C4H10HgTe2 in P-42m
functional: ML-r2SCAN with spin–orbit coupling
k-linear spin-splitting coefficient of the valence band: 0.1703 eV Å

C10H10Mn2N4 in P21/m
functional: ML-r2SCAN with spin–orbit coupling
k-linear spin-splitting coefficient of the valence band: 0.0000 eV Å

C16H13Cl2N3S in C2/c
functional: ML-r2SCAN with spin–orbit coupling
k-linear spin-splitting coefficient of the valence band: 0.0000 eV Å

C22H18Sc4P4N4S2 in P-1
functional: ML-r2SCAN with spin–orbit coupling
k-linear spin-splitting coefficient of the valence band: 0.0000 eV Å

Sc3Rb2CsF12 in R-3m
functional: ML-r2SCAN with spin–orbit coupling
k-linear spin-splitting coefficient of the valence band: 0.0000 eV Å

Bi2PdKCs in Cmcm
functional: ML-r2SCAN with spin–orbit coupling
k-linear spin-splitting coefficient of the valence band: 0.0000 eV Å

Sc2SeS2 in Immm
functional: ML-r2SCAN with spin–orbit coupling
k-linear spin-splitting coefficient of the valence band: 0.0000 eV Å

La2B6H4Se4S3 in R-3m
functional: ML-r2SCAN with spin–orbit coupling
k-linear spin-splitting coefficient of the valence band: 0.0000 eV Å

SiGeS4 in P-42c
functional: ML-r2SCAN with spin–orbit coupling
k-linear spin-splitting coefficient of the valence band: 0.0688 eV Å

Br2TlSbF6 in R3
functional: ML-r2SCAN with spin–orbit coupling
k-linear spin-splitting coefficient of the valence band: 0.1284 eV Å

Si12H18Br2 in P21
functional: ML-r2SCAN with spin–orbit coupling
k-linear spin-splitting coefficient of the valence band: 0.0907 eV Å

Pd3CaRa2O6 in Fmmm
functional: ML-r2SCAN with spin–orbit coupling
k-linear spin-splitting coefficient of the valence band: 0.0000 eV Å